Machine-learning estimates, not calculations

ML-estimated r²SCAN+rVV10 predicts that a tetragonal Sm2O2Te(103)/cubic BaSnO3(110) stack has a work of separation of 1.5 J/m². ML-estimated r²SCAN+rVV10 gives a cubic Ca3SnO(100)/rhombohedral TeO3(10-11) stack a work of separation of 4 J/m². ML-estimated r²SCAN+rVV10 gives a trigonal TiSe2(0001)/tetragonal Ti5Se4(110) stack a work of separation of 0.8 J/m². ML-estimated r²SCAN+rVV10 predicts that an orthorhombic CaTi2O4(001)/orthorhombic AuSn4(110) stack has a work of separation of 1.3 J/m². ML-estimated r²SCAN+rVV10 predicts that a rhombohedral Y2C(0001)/rhombohedral Sb(01-15) stack has a work of separation of 2.2 J/m². ML-estimated r²SCAN+rVV10 gives a tetragonal SrNb4O6(001)/trigonal MgI2(01-11) stack (remark: this method failed a lab check: work of separation) a work of separation of 0.9 J/m². ML-estimated r²SCAN+rVV10 predicts that a cubic MgAu(110)/cubic Ho2O3(110) stack (remark: this method failed a lab check: work of separation) has a work of separation of 1.2 J/m². ML-estimated r²SCAN+rVV10 predicts that a rhombohedral KPrO2(10-14)/cubic BaS(100) stack has a work of separation of 0.4 J/m². ML-estimated r²SCAN+rVV10 gives a film of CoAl(110) on ZrO2(001) (tetragonal zirconia structure) (remark: this method failed a lab check: a work of adhesion's change between two substrates) a work of separation of 1.4 J/m². ML-estimated r²SCAN+rVV10 gives Cmcm CsCuO(110) on C2/m HgCdO2(010) a work of separation of 0.5 J/m². ML-estimated r²SCAN+rVV10 gives a SiC(100) [F-43m]/cubic NaBr(100) stack a work of separation of 1.1 J/m². ML-estimated r²SCAN+rVV10 gives F-43m VFeSb(110) on P42/mnm RuIn3(101) a work of separation of 2.5 J/m².